Cs2BPtRhF12 (space group C2/m, no. 12) by ML-r²SCAN → F_vib including zero-point energy at 200 K 39 meV/atom